ML-DFT-r2SCAN gives a neutral O monovacancy (V<sub>O</sub>) in MgTi<sub>2</sub>O<sub>6</sub> [P4<sub>2</sub>/mnm] (O-rich chemical potentials) an energy of formation of -0.22 eV. ML-DFT-r2SCAN predicts that HfMg<sub>4</sub>Zr<sub>3</sub>ScN<sub>9</sub> [P-1] has a hole mass of 0.79 m₀. ML-DFT-HSE06 gives a Cr<sub>2</sub>Mo<sub>3</sub>O<sub>12</sub>(10-14) slab [R-3c] (from the bulk band edges) an ionization energy of 8.61 eV. ML-r²SCAN+rVV10 gives Fr2Ni3S4 [Fmmm] an estimated energy band gap of 1.12 eV. ML-DFT-r2SCAN gives CaNiSn [Imm2] a Drude plasma frequency of 3.40 eV. ML-r²SCAN+rVV10 with HSE06 band edges predicts that monolayer α-In2Se3 (octahedral In down) on Re(0001) (remark: this method failed a lab check) has an electron injection barrier of -0.20 eV. an ML model of a dielectric-dependent hybrid + SOC predicts that the junction between PbHf<sub>x</sub>Ti<sub>1−x</sub>O<sub>3</sub> (x = 0.25) and K<sub>0.5</sub>Na<sub>0.5</sub>Ta<sub>0.5</sub>Sb<sub>0.5</sub>O<sub>3</sub>, pseudomorphic on BaSnO<sub>3</sub>(001) (remark: this method failed a lab check) has a VBO (PbHf<sub>0.25</sub>Ti<sub>0.75</sub>O<sub>3</sub> − K<sub>0.5</sub>Na<sub>0.5</sub>Ta<sub>0.5</sub>Sb<sub>0.5</sub>O<sub>3</sub>) of 1.15 eV. ML-DFT-HSE06 predicts that BaRaSi<sub>3</sub>O<sub>8</sub> [Pmm2] has a high-frequency dielectric constant ε<sub>∞</sub> of 2.61.